Surrogate-model predictions

crystal	method	remark	work of separation [J/m²]
R3m NiS(11-20)/R3m BaTiO3(11-20) interface	ML-r²SCAN+rVV10	this method failed a lab check: work of separation	0.61
Pnma NdRhO3(100) on I-42m Cu2ZnGeS4(001)	ML-r²SCAN+rVV10	-	1.05